# Surrogate-model predictions

When C8H6BrNO3 in P-1, triclinic is calculated with ML-r2SCAN+rVV10, the electron band mass is 6.2 m_0.

We ran ML-r2SCAN+U on LiAlMo3O8 in P3, trigonal and found that its electron band mass is 8.9 m_0.